Rough figures, taken from calculations and perturbed at random.

Entry for the H_i–Si_Hf complex in polar orthorhombic hafnium(IV) oxide (No. 29): approximate r2SCAN metastable transition level above valence band (+1/0) = 4.04 eV.
If you need the metastable transition level above valence band (-1/-2) for C on O's site next to a vacancy of O in β-Ga2O3 (C2/m), approximate HSE06 gives about 3.20 eV.
According to approximate r2SCAN, the metastable transition level above valence band (+1/0) for the Hf_Y–Ge_Y complex in cubic yttrium sesquioxide equals 2.5 eV.
Approximate HSE06 puts the metastable transition level above valence band (+3/+2) for S on O's site next to interstitial Cu in monoclinic HfO2 (P21/c) (remark: a level of S_O–Cu_i may be missing) at about 1.32 eV.
The short answer is that the approximate r2SCAN metastable transition level above valence band (-2/-3) for B on Be's site next to interstitial H in wurtzite BeO (P63mc) is about 7.60 eV.
With the approximate r2SCAN functional, the metastable transition level above valence band (0/-1) for the Ti_Zr–Sr_Zr complex in monoclinic zirconium(IV) oxide (No. 14) (remark: the host may rearrange around Sr_Zr–Ti_Zr(0)) works out to about 1.1 eV.
Turning to the Va_Se–Cl_Se complex in zinc-blende ZnSe (No. 216), the approximate r2SCAN metastable transition level above valence band (+3/+2) amounts to about 1.07 eV.
